Machine-learned estimates follow: all values approximate what the named method would give, and none is a calculation or measurement. Some random noise has been added.

Here the binding energy E_b (positive = bound) for neutral pair from neutral constituents for La on Si's site next to interstitial Cr in diamond cubic Si (Fd-3m) is given by ML-HSE06 as 2.2 eV.
In the case of the Mg_Si–Y_Si pair in zincblende SiGe (F-43m, ordered alloy phase), the binding energy Eb (positive means attraction) for neutral pair from neutral constituents from ML-HSE06 is 0.42 eV.
At the ML-HSE06 level, the complex binding energy (positive = bound) for neutral pair from neutral constituents for a copper atom occupying a germanium lattice site paired with a hydrogen atom occupying a silicon lattice site in zincblende Si0.5Ge0.5 (chemically ordered alloy) is about 1.4 eV.
The ML-HSE06 value of the interstitial detachment energy (cost of moving the added interstitial far from the cluster, all species neutral) for diamond-cubic Ge containing the Cl interstitial attached to a vacancy whose nearest neighbours include one Bi is about 2.7 eV.
For a pair made of substitutional Al and substitutional Sb in elemental silicon-I, the association energy (neutral pair from neutral constituents, > 0 is attractive) expected from ML-HSE06 is about 1.8 eV.
Evaluating the interstitial detachment energy (cost of moving the added interstitial far from the cluster, all species neutral) for the defect in Si made by adding Ag at an interstitial site to a dopant-vacancy complex of composition BeV with ML-HSE06 gives 4.51 eV.
We report the ML-HSE06 complex binding energy (isolated defects minus complex) for neutral pair from neutral constituents for a defect pair of a calcium substitutional and a lithium substitutional (Ca(Ge)–Li(Ge)) in α-Ge as 2.4 eV.
At the ML-HSE06 level, the Eb (neutral pair from neutral constituents, positive = bound) for Cd on Ge's site next to Cl on Ge's site in diamond-cubic Ge (Fd-3m) is about 2.1 eV.
